Estimated by a model fitted to DFT

We ran surrogate HSE06 on the first-neighbour pair formed by B at a site normally held by Si and O at a site normally held by Ge in zinc-blende SiGe (an ordered alloy) and found that its complex binding energy with E_F at the conduction band's bottom is 0.26 eV.

We ran ML-estimated HSE06 on a nearest-neighbor pair of lithium replacing a gallium atom and barium replacing a gallium atom in wurtzite GaN (remark: shallow levels aren't counted) and found that its +1/0 level below the conduction band minimum is 2.49 eV.

When a nearest-neighbor pair of interstitial chlorine and a vacancy on the oxygen site in zincite (ZnO) is calculated with estimated HSE06 (remark: shallow levels aren't counted), the location of ε(+3/+1) above the valence band edge is 0.9 eV.

We ran ML-estimated HSE06 on the nearest-neighbour configuration of the F_i defect and one Se atom in place of a host Si atom in 4H-SiC and found that its binding energy (positive if they attract) (between neutral defects) is 3.08 eV.

When Zn-site Si with an adjacent Zn vacancy with charge -2 in ZnTe (zinc-blende) is calculated with surrogate r2SCAN, the long-range migration barrier is 1.64 eV.

We ran ML-HSE06 on a complex of a Nb atom occupying a Ga site and Sn at a Ga site in β-Ga2O3 (C2/m) (remark: shallow levels aren't counted) and found that its transition level above valence band (+3/+2) is 2.46 eV.

When the Ga_Hf substitutional defect directly beside the Ba-on-Si substitution in zircon-type HfSiO4 is calculated with estimated HSE06 (remark: shallow levels aren't counted), the -1/-2 thermodynamic level (from VBM) is 2.75 eV.

We ran estimated HSE06 on the nearest-neighbour configuration of Si substituting for O and Zr at a site normally held by In in bixbyite In2O3 (remark: shallow levels aren't counted) and found that its transition level above valence band (+7/+5) is 1.04 eV.

When the nearest-neighbour pair of the Se-on-P substitution and the V_Ga defect in zinc-blende GaP (F-43m) is calculated with ML-estimated HSE06 (remark: shallow levels aren't counted), the transition level above valence band (0/-1) is 0.48 eV.

We ran estimated HSE06 on the Te_O-Li_i pair in quartz (SiO2) (P3221) (remark: shallow levels aren't counted) and found that its energy of the +1/-1 transition above the valence band top is 6.05 eV.

When the Ca_Hf-Ti_Hf complex in HfZrO4 (Pc) (an ordered alloy) is calculated with surrogate HSE06, the equilibrium binding energy at mid-gap is 0.23 eV.

We ran estimated r2SCAN on interstitially diffusing Sb in charge state +3 in YF3 (orthorhombic) and found that its migration energy is 1.66 eV.